Surrogate-model predictions

When cubic V3Si (100) deposited on fluorite-type NiSi2 (111) is calculated with estimated r2SCAN+rVV10, the ideal work of separation is 3.7 J/m2. When I4/mcm Ta2Si(211) on Fm-3m NdTe(100) is calculated with estimated r2SCAN+rVV10, the ideal work of separation is 1.85 J/m2. We ran estimated r2SCAN+rVV10 on Zn (0001) on an YB6 (111) substrate (remark: this method has passed no lab check, and failed one on pairs that react) and found that its ideal work of separation is 1 J/m2. When rhombohedral Ca2PI (10-14) deposited on antifluorite Mg2Si (110) is calculated with estimated r2SCAN+rVV10, the ideal work of separation is 0.9 J/m2.